Estimates, from a fitted model

Columns: ML-estimated thermal conductivity [W/(m K)]; ML-estimated formation energy [eV/atom]; ML-estimated melting temperature [K]
WPH3O7 is 2.35 -1.81 680
InAsTe3 is 0.65 -0.21 750
Na$_3$EuZn$_5$Sb$_5$ is 1.37 -0.45 1000
Ho$_3$Cr$_3$Hg$_2$O$_{11}$ is 1.89 -2.67 1900
ZrP$_2$S$_6$ is 2.84 -0.81 1100
GeAg$_2$PbS$_4$ is 0.352 -0.37 980
Se$_6$CoBi$_2$ is 1.17 -0.30 950
Pb0.25Sr2.63Fe0.09Mn0.03In2Si3O12 is 2.72 -2.91 1900
LiInBr$_4$ is 0.87 -1.28 610
Al$_{0.64}$B$_{0.36}$N is 23.4 -1.43 2000
BaAl2S4 is 1.95 -1.81 1600
NCoGe (F-43m) is 12.7 -0.05 1200
TiSi$_2$Se$_4$S$_2$ is 2.14 -0.85 910
Ir$_3$Te$_4$Cl is 3.52 -0.34 1400
Cu$_3$SiP$_7$ is 3.88 -0.22 1200
arsenic pentaselenide (As$_2$Se$_5$) is 1.33 -0.08 510
I$_3$LiTl$_2$ is 0.279 -0.86 610
Zr$_3$Se$_4$Cl is 3.19 -1.64 1700
Hg$_{0.77}$Cd$_{0.23}$Se is 0.95 -0.32 1100
Dy$_{0.6}$Y$_{0.4}$MgF$_4$ is 2.47 -3.87 1300
CaTlF$_3$ is 1.38 -3.18 1100
NiSbS$_3$ is 2.02 -0.37 970
AgPS$_2$ is 0.72 -0.26 820
LiNd$_{0.08}$Lu$_{0.92}$F$_4$ is 4.09 -4.03 1100